Q: What does ML-GW (G0W0 from r2SCAN) give for Cs2YUSe4 (P2/m)?
A: The estimated band gap is 0.68 eV.

Q: What does ML-HSE give for K6Mg9SnTe14 (P-1)?
A: The estimated band gap is 1.57 eV.

Task: estimate the ML-HSE result for Cu2HgZn2 (I4/mmm).
Answer: estimated band gap 0.00 eV

Q: What does ML-HSE give for rhombohedral ZnIn2Mo3N6 (R3m)?
A: The estimated band gap is 0.00 eV.

Q: What does ML-HSE give for monoclinic K2AgMnBr6 (P21/c)?
A: The estimated band gap is 0.00 eV.

Q: What does ML-DD-RSH-CAM give for rhombohedral K2ICl (R-3m)?
A: The estimated band gap is 6.76 eV.

Q: What does ML-HSE give for triclinic Sc2Zr5S13 (P1)?
A: The estimated band gap is 1.75 eV.

Task: estimate the ML-HSE result for rhombohedral Rb2Ba3O4 (R-3m).
Answer: estimated band gap 3.00 eV

Q: What does ML-HSE give for TlAuS (Cmce)?
A: The estimated band gap is 0.81 eV.

Task: estimate the ML-HSE result for orthorhombic Rb3H2(GaH4) (Cmc21).
Answer: estimated band gap 4.22 eV

Q: What does ML-HSE give for orthorhombic RbPdF5 (P212121)?
A: The estimated band gap is 3.47 eV.

Q: What does ML-HSE give for orthorhombic BiPtTiO6 (P212121)?
A: The estimated band gap is 0.68 eV.

Q: What does ML-HSE give for tetragonal C25H20Cl4Sc8S4Si (I-4)?
A: The estimated band gap is 2.54 eV.

Task: estimate the ML-HSE result for trigonal CsNa2Sc(PO4)2 (P-3m1).
Answer: estimated band gap 6.16 eV

Task: estimate the ML-HSE06 with spin-orbit coupling result for orthorhombic Nb2AsS10 (P21212).
Answer: estimated band gap 2.10 eV

Q: What does ML-PBE0 give for rhombohedral KFe2TaO6 (R-3)?
A: The estimated band gap is 4.57 eV.

Q: What does ML-G0W0 with spin-orbit coupling give for RbAg2VS4 (Ama2)?
A: The estimated band gap is 2.23 eV.

Task: estimate the ML-HSE result for triclinic Zn16TiSi7O32 (P1).
Answer: estimated band gap 4.57 eV

Q: What does ML-HSE give for orthorhombic Gd2Te4SSe14 (Cmc21)?
A: The estimated band gap is 1.33 eV.

Task: estimate the ML-DD-r2SCANH with spin-orbit coupling result for orthorhombic BaSi7P10 (Cmc21).
Answer: estimated band gap 1.64 eV

Task: estimate the ML-HSE result for As4CaS7 (C2/m).
Answer: estimated band gap 1.31 eV

Task: estimate the ML-HSE result for tetragonal CsAg3Cl4 (I-42m).
Answer: estimated band gap 2.79 eV

Q: What does ML-HSE06+D3 give for rhombohedral Mg4ZnTe5 (R3m)?
A: The estimated band gap is 2.67 eV.

Task: estimate the ML-HSE result for tetragonal AgCu2NbSe4 (P-42m).
Answer: estimated band gap 2.10 eV

Task: estimate the ML model of an optimally tuned hybrid result for monoclinic C14H12N4PbS2 (Pc).
Answer: estimated band gap 4.36 eV

Q: What does ML-HSE give for triclinic LiCa2SbO (P-1)?
A: The estimated band gap is 1.57 eV.

Task: estimate the ML-HSE result for orthorhombic NaMn9I23Cl3 (Amm2).
Answer: estimated band gap 0.00 eV

Task: estimate the ML-DD-RSH-CAM with spin-orbit coupling result for orthorhombic hafnium pyroarsenate (P212121).
Answer: estimated band gap 8.58 eV

Q: What does ML-HSE give for monoclinic PdBaW2O8 (P21)?
A: The estimated band gap is 3.38 eV.

Task: estimate the ML-HSE result for Ag6Ge9Br8Cl16 (C2/m).
Answer: estimated band gap 3.01 eV

Task: estimate the ML-HSE result for orthorhombic CoFeTe4 (Pmmm).
Answer: estimated band gap 0.00 eV

Task: estimate the ML-HSE result for GdAl13Se21 (P1).
Answer: estimated band gap 2.84 eV